At the ML model of a dielectric-dependent hybrid+SOC level, the interface of SrZr0.25Sn0.75O3 with KTa0.5Nb0.5O3 on a (001) KTaO3 substrate (remark: this method failed a lab check) shows a CBM of the second layer relative to the first layer of -1.78 eV.

According to an ML model of a dielectric-dependent hybrid+SOC, the interface of KTa0.75Nb0.25O3 with BaSnO3 on a (001) Ba0.5Pb0.5Zr0.5Sn0.5O3 substrate (remark: this method failed a lab check) has a CBM of the second layer relative to the first layer of -0.67 eV.

At the ML model of a dielectric-dependent hybrid+SOC level, the interface of AgSbO3 with LaAl0.75Sc0.25O3 on a (001) BaSn0.5Ti0.5O3 substrate (remark: this method failed a lab check) shows a CBM of the second layer relative to the first layer of 3.95 eV.

According to an ML model of a dielectric-dependent hybrid+SOC, KNbO3/PbHfO3 on SrGeO3(001) (remark: this method failed a lab check) has a CBM of the second layer relative to the first layer of 0.98 eV.